Estimates, from a fitted model

Columns: ML-estimated band gap [eV]; ML-estimated ε_0
ZnSc$_2$S$_{2.06}$Se$_{1.94}$ | 1.67 14
NaInSnSe4 | 2.01 10
F$_{10}$O$_2$Te$_2$Zn (C2/c) | 5.00 5.2
cobalt iron arsenide Co$_{0.85}$Fe$_{0.15}$As$_2$ | 0.25 34
GdNbO$_6$Si | 4.34 20
K$_{0.6}$Rb$_{1.4}$BH$_5$C$_4$O$_7$ | 4.75 4.4
thallium manganese titanium oxide TlMn$_{1.1}$Ti$_{0.9}$O$_4$ | 1.74 21
calcium vanadium tungsten oxide CaV$_{0.34}$W$_{0.66}$O$_3$ | 0.96 22